Machine-learning estimates for materials that may not exist (not first-principles results)

With ML-r²SCAN, we obtain for LaLu3Pa4O16 (Pca21) a formation energy from the elements of -3.92 eV atom⁻¹.
Calculations on amorphous Si$_{23.4}$La$_{10.8}$Al$_3$O$_{54.1}$N$_{8.8}$ with an ML model of a learned potential yield a mass density of 3.78 g cm⁻³.
With ML-HSE, we obtain for Na$_4$Mn$_3$UO$_8$ (R-3m, No. 166) an estimated electronic band gap of 2.34 eV.
With ML-r²SCAN, we obtain for Ba$_3$Al$_6$O$_{11}$F$_2$ (Pm, No. 6) an ε$_{inf}$ of 2.75.
Calculations on In0.5Al0.5As0.9375P0.0625/In0.625Ga0.375As on In0.75Al0.25As(001) with ML-HSE06 + SOC (remark: this method failed a lab check) yield a conduction band offset (In$_{0.625}$Ga$_{0.375}$As relative to In$_{0.5}$Al$_{0.5}$As$_{0.9375}$P$_{0.0625}$) of -0.61 eV.
With ML-r2SCAN+rVV10, we obtain for AuSn$_3$Se$_4$ (R3m, No. 160) an unscreened plasma frequency of 2.74 eV.
Calculations on GdY$_2$B$_6$O$_{12}$F$_3$ (P2/c, No. 13) with ML-r²SCAN yield a m$_h$ of 7.0 m_0.
With ML-r²SCAN, we obtain for La$_3$MnCo$_3$Si$_4$ (Fm-3m, No. 225) an estimated electronic band gap of 0.00 eV.